In place of calculations or measurements, all entries below give a machine-learned model's estimate of what the named method would yield. Some random noise has been added.

Density functional theory with ML-r²SCAN+rVV10 puts the work of separation after relaxation for a layer of Fe(110) on a substrate of Sn-ended Zr2SnC(0001) with 1.2e15 atoms/cm² of Mn sandwiched between them (remark: this method has passed no lab check, and failed one on pairs that react) at 3.45 J/m^2.
Within ML-r²SCAN+rVV10, the relaxed separation work (lower of the values for leaving the impurity on the film or on the substrate) for an interface holding 1.1e15 atoms/cm² of F between Na(110) and Sn-ended Zr2SnC(0001) (remark: this method has passed no lab check, and failed one on pairs that react) comes to 1.88 J/m^2.
What does ML-r2SCAN meta-GGA give for the relaxed work of separation of Sn(100) in contact with TiSi(001) across an interface containing Cl at a coverage of 0.75 ML (remark: not checked against measurements)? 0.0 J/m^2.
We consider the Ni(111)/AlF3(11-20) stack with O at a coverage of 2/3 ML between the layers (remark: not checked against measurements), for which the ML-r2SCAN meta-GGA work of separation (relaxed, with the impurity staying on whichever surface gives the lower energy) is 0.7 J/m^2.
At the ML-r²SCAN+rVV10 level, the relaxed separation energy per unit area for the Sn(100)/rock salt-structured TaN(001) interface with a sheet density of 9.4e14 C atoms per cm² (remark: this method has passed no lab check, and failed one on pairs that react) is about 1.1 J/m^2.
The ML-r2SCAN meta-GGA data give the work of separation (relaxed separated slabs minus the joined interface, per unit area, with the impurity on its preferred side) for RuAl(110)/VC(110) with an amount of B equivalent to 1/2 ML between film and substrate (remark: not checked against measurements) as 3.40 J/m^2.
With exchange and correlation described by ML-r²SCAN+rVV10, the relaxed interfacial work of separation for Cd(0001) on baddeleyite-structured ZrO2(111) with O at a dose of 9.4e14 cm^-2 where the two meet (remark: this method failed a lab check: a work of adhesion's change between two substrates) is 1.22 J/m^2.
Evaluating the relaxed work of separation for Nb(110) on YB-ended YB2(11-21) with C at a dose of 6.3e14 cm^-2 trapped beneath the film (remark: not checked against measurements) with ML-r2SCAN meta-GGA gives 3.16 J/m^2.
[ML-r²SCAN+rVV10] The relaxed adhesion energy (work per area to split the interface, minimized over which surface keeps the impurity) for an overlayer of K(110) on C-ended W2C(110) with 9.2 atoms of F per square nanometre at the buried interface (remark: this method has passed no lab check, and failed one on pairs that react) is about 0.3 J/m^2.
